- beryllium aluminate (Pmn2₁), neutral V_O center, oxygen chemical potential at its upper limit: ML-r²SCAN energy of formation 7.40 eV
- Ce2EuSi2S8 (Cc), neutral Eu vacancy, Eu-rich: ML-r²SCAN energy of formation 4.19 eV
- NbAl₂ (Fm-3m), neutral V_Al center, aluminum chemical potential at its upper limit: ML-r²SCAN energy of formation 1.17 eV
- FePd₇Be₈ (Pm-3m), neutral V_Fe center, iron chemical potential at its upper limit: ML-r²SCAN energy of formation 0.43 eV
- ordered HfTe₀.₅Se₀.₅ (P-6m2), neutral V_Se center, selenium chemical potential at its upper limit: ML-r²SCAN+rVV10 energy of formation 4.65 eV
- SrZrSnO₅ (C2/c), neutral V_O center, oxygen chemical potential at its upper limit: ML-HSE06 energy of formation 3.79 eV
- TeAl (Pm-3m), neutral V_Te center, tellurium chemical potential at its upper limit: ML-r²SCAN energy of formation 1.50 eV
- Pd₂Cu₅Zn (Pbam), neutral V_Zn center, zinc chemical potential at its upper limit: ML-r²SCAN energy of formation 1.85 eV
- BaFe2Sn2 (I4/mmm), neutral Fe vacancy, Fe-rich: ML-r²SCAN energy of formation 0.26 eV
- Y₂BaS (Cmcm), neutral V_S center, sulfur chemical potential at its upper limit: ML-r²SCAN energy of formation 5.09 eV
- Cs₂Ni₂O₃ (R-3m), neutral V_O center, oxygen chemical potential at its upper limit: ML-r²SCAN+U energy of formation 3.87 eV
- TlScS₂ (P6₃/mmc), neutral V_S center, sulfur chemical potential at its upper limit: ML-r²SCAN energy of formation 3.78 eV
- C₃H₄N₄ (P2₁/c), neutral V_N center, nitrogen chemical potential at its upper limit: ML-r²SCAN energy of formation 0.97 eV
- RbFeN2 (Fd-3m), neutral N vacancy, N-rich: ML-r²SCAN energy of formation 0.91 eV
- CsAlS₃ (P2₁/c), neutral V_Al center, aluminum chemical potential at its upper limit: ML-r²SCAN+rVV10 energy of formation 4.72 eV
- HgCu₃ (Pm-3m), neutral V_Hg center, mercury chemical potential at its upper limit: ML-r²SCAN energy of formation 0.57 eV
- MgHgTe2 (P-4m2), neutral Mg vacancy, Mg-rich: ML-r²SCAN+rVV10 energy of formation 3.68 eV
- BaCuTeF (P4/nmm), neutral Te vacancy, Te-rich: ML-r²SCAN energy of formation 2.62 eV
- Ti₅V₅Mo₂Ir₃C₅ (P-3m1), neutral v_C center, carbon chemical potential at its upper limit: ML-r²SCAN energy of formation 2.42 eV
- Sr₃Ca₃Fe₂CO₁₂ (Pmm2), neutral V_O center, oxygen chemical potential at its upper limit: ML-r²SCAN+U energy of formation 0.22 eV
- RuW₂₃N₄₈ (C222), neutral V_N center, nitrogen chemical potential at its upper limit: ML-r²SCAN energy of formation 1.10 eV
- Cu₂PdTe₆ (P-31m), neutral V_Cu center, copper chemical potential at its upper limit: ML-r²SCAN+rVV10 energy of formation 0.57 eV
- Ho₂ThGa₃ (Cm), neutral V_Ga center, gallium chemical potential at its upper limit: ML-r²SCAN energy of formation 2.20 eV
- K₂Mn₆VSb₃O₁₇ (Pmn2₁), neutral v_O center, oxygen chemical potential at its upper limit: ML-r²SCAN energy of formation 2.65 eV
- TlTaOBr₂I₂ (C2), neutral V_Tl center, thallium chemical potential at its upper limit: ML-r²SCAN+rVV10 energy of formation 2.19 eV
- PdIrO₄ (C2/m), neutral V_O center, oxygen chemical potential at its upper limit: ML-r²SCAN energy of formation 2.03 eV
- Ge₂Co₁₂Rh₇ (P-6), neutral V_Ge center, germanium chemical potential at its upper limit: ML-r²SCAN energy of formation 1.95 eV
- FeCo₇ (Fm-3m), neutral V_Co center, cobalt chemical potential at its upper limit: ML-r²SCAN energy of formation 1.73 eV
- Bi4Sb2Se3 (P-3m1), neutral Se vacancy, Se-rich: ML-r²SCAN energy of formation 1.61 eV
- Cu4TeSe3 (Pmn21), neutral Se vacancy, Se-rich: ML-r²SCAN energy of formation 1.13 eV
- ordered Cd₀.₁₂₅Zn₀.₈₇₅O (Cm), neutral V_O center, oxygen chemical potential at its upper limit: ML-r²SCAN energy of formation 3.17 eV
- Cu₆Bi₂SbPd₃ (Cmcm), neutral V_Cu center, copper chemical potential at its upper limit: ML-r²SCAN energy of formation 0.12 eV